Estimated by a model fitted to DFT

surrogate r²SCAN+rVV10 run on NbAs (001) (I4₁md)/LaS (100) (Fm-3m) junction finished: work of separation W_sep = 2.16 J/m^2
surrogate r²SCAN+rVV10 run on Cu (111) (Fm-3m)/Ca₂ZnN₂ (001) (I4/mmm) junction (remark: this method failed a lab check: work of separation) finished: work of separation W_sep = 1.18 J/m^2
surrogate r²SCAN+rVV10 run on Pd₇Se₂ (001) (P2₁/c)/VIr₃ (100) (Pm-3m) junction finished: work of separation W_sep = 4.24 J/m^2
surrogate r²SCAN+rVV10 run on W(110) on CaTiO3(001) (orthorhombic perovskite structure) (remark: this method failed a lab check: a work of adhesion's change between two substrates) finished: work of separation W_sep = 1.9 J/m^2
surrogate r²SCAN+rVV10 run on Pm-3m Sr3SnO(100) on Pm-3m Ni3Ge(100) finished: work of separation W_sep = 2.82 J/m^2
surrogate r²SCAN+rVV10 run on Nb (100) (Im-3m)/NiSi₂ (111) (Fm-3m) junction finished: work of separation W_sep = 4.05 J/m^2
surrogate r²SCAN+rVV10 run on PtIn₂ (111) (Fm-3m)/NiB (111) (Cmcm) junction finished: work of separation W_sep = 1.87 J/m^2
surrogate r²SCAN+rVV10 run on AlGaN₂ (010) (Pmc2₁) [wurtzite (10-10)]/RbDyS₂ (0001) (R-3m) junction finished: work of separation W_sep = 0.32 J/m^2
surrogate r²SCAN+rVV10 run on Sb (0001) deposited on KBr (001) (rock salt structure) (remark: this method failed a lab check: a work of adhesion's change between two substrates) finished: work of separation W_sep = 0.21 J/m^2
surrogate r²SCAN+rVV10 run on Ti₃Ge (101) (I-4)/Zn₂PN₃ (100) (Cmc2₁) junction (remark: this method failed a lab check: work of separation) finished: work of separation W_sep = 3.04 J/m^2
surrogate r²SCAN+rVV10 run on BaAg₂ (011) (Imma)/Ta₂C (0001) (P-3m1) junction finished: work of separation W_sep = 1.97 J/m^2
surrogate r²SCAN+rVV10 run on Sr₂NI (0001) (R-3m)/Ba₃In₂O₆ (001) (I4/mmm) junction finished: work of separation W_sep = 0.16 J/m^2
surrogate r²SCAN+rVV10 run on Co₂MnGe (100) (Fm-3m)/VB (001) (Cmcm) junction finished: work of separation W_sep = 5.53 J/m^2
surrogate r²SCAN+rVV10 run on VP (10-10) (P6₃/mmc)/Sc₂S₃ (001) (Fddd) junction (remark: this method failed a lab check: work of separation) finished: work of separation W_sep = 0.57 J/m^2
surrogate r²SCAN+rVV10 run on LaPb₃ (100) (Pm-3m)/Mo (100) (Im-3m) junction finished: work of separation W_sep = 2.85 J/m^2
surrogate r²SCAN+rVV10 run on ZrW₂ (110) (Fd-3m)/LaNi₂ (110) (Fd-3m) junction finished: work of separation W_sep = 4.51 J/m^2
surrogate r²SCAN+rVV10 run on AgYTe₂ (001) (P-42₁m)/SiO₂ (10-11) (P3₂21) junction finished: work of separation W_sep = 1.5 J/m^2
surrogate r²SCAN+rVV10 run on Mg (10-11) (P6₃/mmc)/MgSiAs₂ (101) (I-42d) junction (remark: this method failed a lab check: work of separation) finished: work of separation W_sep = 1.04 J/m^2
surrogate r²SCAN+rVV10 run on Fm-3m Au(110) on Pnma FeB(001) finished: work of separation W_sep = 2.82 J/m^2
surrogate r²SCAN+rVV10 run on Mo₂N (100) (I4₁/amd)/CdS (100) (F-43m) junction (remark: this method failed a lab check: work of separation) finished: work of separation W_sep = 2.01 J/m^2
surrogate r²SCAN+rVV10 run on CuGaSe₂ (110) (I-42d)/AgCl (110) (Fm-3m) junction finished: work of separation W_sep = 0.83 J/m^2
surrogate r²SCAN+rVV10 run on I4/mmm Na2HgO2(001) on F-43m CdS(110) finished: work of separation W_sep = 0.35 J/m^2
surrogate r²SCAN+rVV10 run on SrO₂ (001) (I4/mmm)/ZnS (100) (F-43m) junction finished: work of separation W_sep = 0.48 J/m^2
surrogate r²SCAN+rVV10 run on MgAu (110) (Pm-3m)/La₂Pd₂O₅ (100) (P4₂/m) junction (remark: this method failed a lab check: work of separation) finished: work of separation W_sep = 1.23 J/m^2
surrogate r²SCAN+rVV10 run on Ti₅Si₃ (0001) (P6₃/mcm)/SrTiN₂ (001) (P4/nmm) junction (remark: this method failed a lab check: work of separation) finished: work of separation W_sep = 1.79 J/m^2
surrogate r²SCAN+rVV10 run on TaIr₃ (111) (Pm-3m)/YbIn (111) (Pm-3m) junction finished: work of separation W_sep = 3.46 J/m^2
surrogate r²SCAN+rVV10 run on RbH (100) (Fm-3m)/GeO₂ (110) (P4₂/mnm) junction finished: work of separation W_sep = 0.63 J/m^2
surrogate r²SCAN+rVV10 run on RuAl(110) on ZrN(110) (rock salt structure) (remark: this method has passed no lab check, and failed one on pairs that react) finished: work of separation W_sep = 3.55 J/m^2
surrogate r²SCAN+rVV10 run on P63/mmc Be(0001) on Fd-3m HfMo2(111) finished: work of separation W_sep = 4.3 J/m^2
surrogate r²SCAN+rVV10 run on Fe₃Al₂Si₄ (010) (Cmcm)/MgTiO₃ (01-12) (R-3) junction (remark: this method failed a lab check: work of separation) finished: work of separation W_sep = 1.7 J/m^2
surrogate r²SCAN+rVV10 run on Immm Nb3B4(001) on P4/mmm SrNb4O6(001) finished: work of separation W_sep = 2.06 J/m^2
surrogate r²SCAN+rVV10 run on Ti (0001) (P6₃/mmc)/Nb₃Au (111) (Pm-3n) junction finished: work of separation W_sep = 4.21 J/m^2